Machine-learning estimates, not calculations

With ML-predicted r²SCAN+rVV10, we obtain for Pnnm RuSb2(110) with a Cmcm CaAg(010) overlayer (remark: this method failed a lab check: work of separation) a work of separation per unit area of 1.6 J m⁻².

With ML-predicted r²SCAN+rVV10, we obtain for Im-3m Li(110) with a Fd-3m LuRh2(110) overlayer a work of separation per unit area of 2.5 J m⁻².

With ML-predicted r²SCAN+rVV10, we obtain for C2/m NbTe2(20-1) with a Pm-3m TiRu(110) overlayer a work of separation per unit area of 2 J m⁻².

With ML-predicted r²SCAN+rVV10, we obtain for Fm-3m NaCl(110) with an Amm2 BaTiO3(010) overlayer a work of separation per unit area of 1 J m⁻².

Calculations on I4_1md NbAs(001) with a P2_1/m TaS3(10-1) overlayer with ML-predicted r²SCAN+rVV10 yield a work of separation per unit area of 2.2 J m⁻².

With ML-predicted r²SCAN+rVV10, we obtain for Im-3m Ta(110) on I-42d CdSnP2(110) (remark: this method failed a lab check: work of separation) a work of separation per unit area of 3.1 J m⁻².

With ML-predicted r²SCAN+rVV10, we obtain for P2_12_12_1 ZnO2H2(101) with a P2/c InNbO4(010) overlayer a work of separation per unit area of 1 J m⁻².

With ML-predicted r²SCAN+rVV10, we obtain for F-43m YPtSb(100) with a P4/mmm TaRu(110) overlayer (remark: this method failed a lab check: work of separation) a work of separation per unit area of 2.6 J m⁻².

Calculations on Rh(001) on PbO(001) (litharge structure) with ML-predicted r²SCAN+rVV10 (remark: this method failed a lab check: a work of adhesion's change between two substrates) yield an interface separation energy of 1.4 J m⁻².

Calculations on P4/mmm CuAu(101) with an I4_1/amd WB(001) overlayer with ML-predicted r²SCAN+rVV10 yield a work of separation per unit area of 3.2 J m⁻².

Calculations on P2_13 RuSi(100) with a Fm-3m Pt(110) overlayer with ML-predicted r²SCAN+rVV10 (remark: this method failed a lab check: work of separation) yield a work of separation per unit area of 4.1 J m⁻².

Calculations on Cmcm ZrSi(001) with a P4_2/mnm TaO2(100) overlayer with ML-predicted r²SCAN+rVV10 yield a work of separation per unit area of 2.1 J m⁻².

With ML-predicted r²SCAN+rVV10, we obtain for Pnma MoGe2(001) on Fm-3m ErSb(100) a work of separation per unit area of 1.8 J m⁻².

Calculations on P4_2/nmc ZrO2(100) with a Pm-3m Fe4N(100) overlayer with ML-predicted r²SCAN+rVV10 (remark: this method failed a lab check: work of separation) yield a work of separation per unit area of 2.4 J m⁻².

With ML-predicted r²SCAN+rVV10, we obtain for Al(111) on OsO2(101) (rutile structure) (remark: this method has passed no lab check, and failed one on pairs that react) an interface separation energy of 3.3 J m⁻².

Calculations on P6_3/mmc Zr(10-11) with a Fm-3m Au(110) overlayer with ML-predicted r²SCAN+rVV10 yield a work of separation per unit area of 4.1 J m⁻².

Calculations on P6_3/mmc Re(0001) with a P6_3/mmc Ti(0001) overlayer with ML-predicted r²SCAN+rVV10 yield a work of separation per unit area of 5.6 J m⁻².

With ML-predicted r²SCAN+rVV10, we obtain for P-31m Ta2N(0001) on R-3m NaRhO2(0001) (remark: this method failed a lab check: work of separation) a work of separation per unit area of 1.2 J m⁻².

Calculations on I-42d CuGaSe2(110) on Pnma SrHfO3(010) with ML-predicted r²SCAN+rVV10 yield a work of separation per unit area of 0.8 J m⁻².

Calculations on R-3 MgTiO3(01-12) with a Fd-3m HfW2(110) overlayer with ML-predicted r²SCAN+rVV10 (remark: this method failed a lab check: work of separation) yield a work of separation per unit area of 2.3 J m⁻².

With ML-predicted r²SCAN+rVV10, we obtain for Fm-3m Rh(111) on R-3m AgScO2(11-20) (remark: this method failed a lab check: work of separation) a work of separation per unit area of 1.7 J m⁻².

With ML-predicted r²SCAN+rVV10, we obtain for P-4m2 InGaP2(112) [zincblende (110)] with a Fd-3m Fe3O4(110) overlayer (remark: this method failed a lab check: work of separation) a work of separation per unit area of 1.1 J m⁻².

Calculations on P2_13 RuSi(100) with a Pm-3n V3Si(100) overlayer with ML-predicted r²SCAN+rVV10 (remark: this method failed a lab check: work of separation) yield a work of separation per unit area of 5.1 J m⁻².

Calculations on P-3m1 BaMg2Bi2(0001) with a R-3m LiCoO2(0001) overlayer with ML-predicted r²SCAN+rVV10 yield a work of separation per unit area of 1.3 J m⁻².